However they are worded, all statements below give machine-learned estimates of the named method's results, not calculations or measurements. Some random noise has been added.

According to surrogate HSE, the binding energy (positive if they attract) (between neutral defects) for Au on Al's site next to vanadium on Al's site in zinc-blende AlAs (F-43m) equals 2.0 eV.
Surrogate HSE predicts the association energy (neutral defects, positive = bound) for a vacancy of O next to Cd on Si's site in ZrSiO4 (I41/amd) to be about 7.12 eV.
If surrogate HSE is used for a complex of a phosphorus-on-selenium substitution and an arsenic-on-selenium substitution in 2H-WSe₂ (No. 194), the resulting binding energy (positive if they attract) (between neutral defects) is 0.49 eV.
The complex binding energy for neutral defects (energy cost of separating the pair) for Li_i-Cu_Hf in monoclinic HfO2 (No. 14), according to surrogate HSE, is about 4.66 eV.
For the Eb (positive = bound) for neutral defects for C on Si's site next to Se on O's site in α-quartz SiO2 (P3221), the surrogate HSE value is about 1.60 eV.
This section concerns a silver substitutional on cerium neighboring a niobium interstitial in fluorite ceric oxide, whose complex binding energy (energy cost of separating the pair) for neutral pair from neutral constituents in surrogate HSE is 4.5 eV.
The surrogate HSE number for the pair dissociation energy (energy needed to split the neutral pair into isolated neutral defects) of a defect pair in 1L MoS2 with N occupying one S site next to C at a site normally held by S is about 1.26 eV.
Within the surrogate HSE approximation, the binding energy (positive if they attract) (between neutral defects) for the Li_Cd-Cr_Cd complex in CdTe takes the value 1.67 eV.
The short answer is that the surrogate HSE binding energy (positive if they attract) (between neutral defects) for As_B-Va_N in c-boron nitride is 5.04 eV.
In the surrogate HSE description of Nb at the Ga position neighboring F at the As position in zinc-blende AsGa (F-43m), the E_bind (neutral defects, positive if bound) is 1.02 eV.
